- TeO3 in R-3c, interstitial H: ML-HSE06 (remark: further charges may be stable) donor level (+1/0) above Ev 2.94 eV
- LaNiAg intermetallic in C2/m: ML-r2SCAN rigidity modulus 20.3 GPa
- a-Zr0.52Ta0.24Sc0.12Hf0.12O2.06: ML-r2SCAN+rVV10 (remark: a learned potential made the glass) Young's modulus 129 GPa
- Li(110) on Mo2C(110) (ζ-Fe2N structure): ML-r2SCAN+rVV10 (remark: this method failed a lab check) ideal work of separation (W_sep) 2.50 J m⁻²